compound & space group & system & functional & remark & result \\
\hline
KLaAlNbO6 & F-43m & - & ML-DFT-r2SCAN & - & electronic part of the relative permittivity at the r²SCAN level 4.63 \\
CuSi3/amorphous Al2O3 gate stack & - & - & ML-DFT-r2SCAN & a learned potential made the glass; this method failed a lab check & EWF 4.05 eV \\
amorphous (SnO2)0.616(WO3)0.221(Ga2O3)0.105(In2O3)0.058 & - & - & ML-r²SCAN+rVV10 & a learned potential made the glass & per-atom formation energy -1.89 eV per atom \\
B10O9N4 & P-6 & (21-30) facet & ML-DFT-r2SCAN & - & specific surface energy 1.22 J/m^2 \\
tantala & Cm & iron at the tantalum position, at the defect's most favorable μ limit & ML-r²SCAN with HSE06 band edges & further charges may be stable & ΔH_f (E_F = E_VBM + E_g/2) 1.48 eV \\
NbTa/amorphous Al2O3 gate stack, with 7 O/nm² at the interface & - & - & ML-DFT-r2SCAN & a learned potential made the glass; this method failed a lab check & EWF 4.34 eV \\
nickel(II) iodide & R-3m & migration of the iodine vacancy, ion charge: -1, path: the easiest & ML-r²SCAN+U+rVV10 on a learned potential's paths & - & E_m 1.10 eV \\
CuZn(110)/LaPO4(001) & - & - & ML-r²SCAN+rVV10 & this method failed a lab check & interfacial work of separation 0.62 J/m^2 \\
Al4Sr11BaO16H4 & P422 & calculated at 300 K & ML-DFT-r2SCAN & - & lattice thermal conductivity without isotope scattering 2.00 W/m·K \\
amorphous Si0.93Sc0.07O1.71N0.17 & - & - & ML-DFT-HSE06 & a learned potential made the glass & predicted bandgap with tail states 5.05 eV \\
amorphous (Y2O3)0.55(GeO2)0.45 & - & - & ML-r²SCAN with HSE06's shift & a learned potential made the glass; this method failed a lab check & predicted E_g (Tauc) 5.07 eV \\
fluorite-type NiSi2(110)/rock-salt LiI(100) stack & - & - & ML-r²SCAN+rVV10 with HSE06 band edges & this method failed a lab check & Schottky barrier height for electrons 3.06 eV \\
KFr2Br3 & P-3m1 & - & ML-r²SCAN+rVV10 & - & m_e* 0.35 m_e \\
Ga2Al5MnTi3 & Pm & - & ML-r²SCAN, quasi-harmonic to first order & - & direction-averaged linear expansion coefficient α_L(300 K) computed with the r2SCAN functional 12.0 ppm/K \\
CaMg2OsO8 & P42/mmc & - & ML-DFT-r2SCAN & - & m_e* 2.19 m_e \\
amorphous Pd85Sn15 oxide & - & - & ML-r²SCAN+rVV10 & a learned potential made the glass & Young's modulus E 81 GPa \\